{"compound": "PbTiO3", "space_group": "I4/m", "system": "N on O's site, in the growth that favours it most", "method": "ML-r2SCAN with HSE06 band edges", "remark": "further charges may be stable", "formation energy with Fermi level in mid gap [eV]": 2.69}
{"compound": "monoclinic cobalt pyroarsenate (Co2As2O7)", "space_group": "C2/m, no. 12", "system": "substitutional thulium on the arsenic site, in the growth that favours it most", "method": "ML-r2SCAN with HSE06 band edges", "remark": "further charges may be stable", "formation energy with Fermi level in mid gap [eV]": 3.10}
{"compound": "SrMg3(CO3)4", "space_group": "R32", "system": "F on O's site, in the growth that favours it most", "method": "ML-r2SCAN with HSE06 band edges", "remark": "further charges may be stable", "formation energy with Fermi level in mid gap [eV]": 2.33}
{"compound": "LaBiO3", "space_group": "R3c", "system": "interstitial C", "method": "an ML model of the study of a defect (r2SCAN, against HSE06's band edges)", "remark": "further charges may be stable", "defect's formation energy in mid-gap, under the growth that favours it [eV]": 3.74}
{"compound": "tetragonal calcium carbide (CaC2)", "space_group": "I4/mmm, no. 139", "system": "substitutional phosphorus on the carbon site, in the growth that favours it most", "method": "ML-r2SCAN with HSE06 band edges", "remark": "further charges may be stable", "formation energy with Fermi level in mid gap [eV]": 1.12}
{"compound": "cubic LuAG (Lu3Al5O12)", "space_group": "Ia-3d, no. 230", "system": "interstitial lutetium", "method": "an ML model of the study of a defect (r2SCAN, against HSE06's band edges)", "remark": "further charges may be stable", "defect's formation energy in mid-gap, under the growth that favours it [eV]": 3.70}
{"compound": "rhombohedral AlAsCdSe", "space_group": "R3m, no. 160", "system": "substitutional indium on the cadmium site, in the growth that favours it most", "method": "ML-r2SCAN+rVV10 with HSE06 band edges", "remark": "further charges may be stable", "formation energy with Fermi level in mid gap [eV]": 0.01}
{"compound": "monoclinic CuF8K2Rb", "space_group": "P2/m, no. 10", "system": "interstitial rubidium, in the growth that favours it most", "method": "ML-r2SCAN with HSE06 band edges", "remark": "further charges may be stable", "formation energy with Fermi level in mid gap [eV]": 0.74}
{"compound": "HfMo2O8", "space_group": "P-31c", "system": "Ti on Hf's site", "method": "an ML model of the study of a defect (r2SCAN+rVV10, against HSE06's band edges)", "remark": "further charges may be stable", "defect's formation energy in mid-gap, under the growth that favours it [eV]": 0.69}
{"compound": "orthorhombic magnesium metagermanate (MgGeO3)", "space_group": "Cmcm, no. 63", "system": "substitutional gallium on the germanium site, in the growth that favours it most", "method": "ML-r2SCAN with HSE06 band edges", "remark": "further charges may be stable", "formation energy with Fermi level in mid gap [eV]": 0.24}
{"compound": "RbAlSiO4", "space_group": "Pna21", "system": "Ca on Rb's site, in the growth that favours it most", "method": "ML-r2SCAN with HSE06 band edges", "remark": "further charges may be stable", "formation energy with Fermi level in mid gap [eV]": -0.10}
{"compound": "rhombohedral CdInPS", "space_group": "R3m, no. 160", "system": "substitutional silicon on the phosphorus site, in the growth that favours it most", "method": "ML-r2SCAN+rVV10 with HSE06 band edges", "remark": "further charges may be stable", "formation energy with Fermi level in mid gap [eV]": 1.56}
{"compound": "triclinic Rb2SSnTe2", "space_group": "P-1, no. 2", "system": "potassium interstitial, in the growth that favours it most", "method": "ML-r2SCAN with HSE06 band edges", "remark": "further charges may be stable", "formation energy with Fermi level in mid gap [eV]": 0.87}
{"compound": "rhombohedral BiCa2I", "space_group": "R-3m, no. 166", "system": "sulfur interstitial", "method": "an ML model of the study of a defect (r2SCAN+rVV10, against HSE06's band edges)", "remark": "further charges may be stable", "defect's formation energy in mid-gap, under the growth that favours it [eV]": 1.92}
{"compound": "Cu2ZnSnS4", "space_group": "I-4", "system": "Gd on Zn's site, in the growth that favours it most", "method": "ML-r2SCAN with HSE06 band edges", "remark": "further charges may be stable", "formation energy with Fermi level in mid gap [eV]": 1.35}
{"compound": "monoclinic Ag2GeHgS2Te2", "space_group": "C2, no. 5", "system": "iodine interstitial", "method": "an ML model of the study of a defect (r2SCAN+rVV10, against HSE06's band edges)", "remark": "further charges may be stable", "defect's formation energy in mid-gap, under the growth that favours it [eV]": 2.06}